Estimates, from a fitted model

compound | ML-estimated band gap [eV]
Mg₂Sb₂S₃O₂ (P2₁/c) = 2.4
SrHoAgSe₃ (Pnma) = 2.2
RbMgSbSe₄ = 1.8
CoN3 = 2.2
SmGa₀.₀₂Al₀.₉₈O₃ = 6.4
Hg3Pr2(SCl4)2 = 3.6
Ba₂NbSO₃ = 1.3
In₀.₁Al₀.₉As = 2.2